FeB-type TiB(001)/cubic TiC(100) was studied in ML-r2SCAN+rVV10 (remark: this method failed a lab check), where its work of separation W_sep equals 4.15 J m-2.
a TiO2(021) slab (Pbca) (from the bulk band edges) was studied in ML-HSE06, where its valence band maximum below the vacuum level equals 8.43 eV.
Within ML-r2SCAN with HSE06's shift, amorphous Al70Mg30 oxynitride with 17% N (remark: a learned potential made the glass; this method failed a lab check) is found to have an estimated Tauc gap energy E_T of 4.42 eV.
Within ML-r²SCAN, ScAs on 3C-SiC(110) is found to have an interfacial energy γ of 2.58 J m-2.
C on O's site in Y3ONS2 (C2/m) (in the growth that favours it most) was studied in ML-r2SCAN with HSE06 band edges (remark: further charges may be stable), where its midgap formation energy equals 3.09 eV.
the Ti(10-10)–single-layer GaS interface was studied in ML-r2SCAN+rVV10 with HSE06 band edges (remark: this method failed a lab check), where its n-type barrier height equals 1.75 eV.
the trigonal Ag2F(01-11)/WPt2(0001) [P6_3/mmc] interface was studied in ML-r2SCAN+rVV10 with HSE06 band edges (remark: this method failed a lab check), where its n-type barrier height equals 0.75 eV.
Within ML-r2SCAN with HSE06 band edges, GdB6/InP(110) (remark: this method failed a lab check; 4f levels left out) is found to have an n-type barrier height of 0.11 eV.